| formula | space group | theory | permittivity at 633 nm (ε1) |
|---|---|---|---|
| La2Mg6Ga3Au10 | Pmmn | ML-r²SCAN | -11.7 |